Neural-network predictions for known or invented materials (not simulated directly):

Rb₂KHTe (No. 123) was studied in ML-r²SCAN, where its mean lattice thermal conductivity with one isotope of each element at 300 K by the Boltzmann equation in r2SCAN equals 1.0 W/(m K).
ZnPtCl6 (R-3) was studied in ML-r²SCAN, where its mean lattice thermal conductivity with one isotope of each element at 300 K by the Boltzmann equation in r2SCAN equals 2.3 W/(m K).
Si5RhO8 (R-3m) (at 300 K) was studied in ML-r2SCAN+U, where its isotopically pure lattice thermal conductivity equals 14 W/(m K).
Within ML-r²SCAN, Cd₂ZnSe₃ (No. 44) (calculated at 300 K) is found to have an isotopically pure lattice thermal conductivity of 6 W/(m K).
Within ML-r2SCAN+U, BaMn(CO₃)F₂ (No. 176) (calculated at 300 K) is found to have an isotopically pure lattice thermal conductivity of 1.4 W/(m K).
Within ML-r²SCAN, Zn₃MoO₆ (No. 157) (calculated at 300 K) is found to have an isotopically pure lattice thermal conductivity of 2.1 W/(m K).
Within ML-r2SCAN+U, SrW₂O₆ (No. 12) (calculated at 300 K) is found to have an isotopically pure lattice thermal conductivity of 5 W/(m K).
Within ML-r2SCAN+rVV10, Pd₂SnO₆ (No. 12) (calculated at 300 K) is found to have an isotopically pure lattice thermal conductivity of 61 W/(m K).
Sc2Be4Se3S4 (I-43m) was studied in ML-r²SCAN, where its mean lattice thermal conductivity with one isotope of each element at 300 K by the Boltzmann equation in r2SCAN equals 8 W/(m K).
Within ML-r²SCAN, CsCaPO4 (I-4) (at 300 K) is found to have an isotopically pure lattice thermal conductivity of 0.9 W/(m K).
C₂₂H₁₉NOSe (No. 1) (calculated at 300 K) was studied in ML-r²SCAN, where its isotopically pure lattice thermal conductivity equals 1.3 W/(m K).
Within ML-r²SCAN, AsRhTe (P213) is found to have a mean lattice thermal conductivity with one isotope of each element at 300 K by the Boltzmann equation in r2SCAN of 20 W/(m K).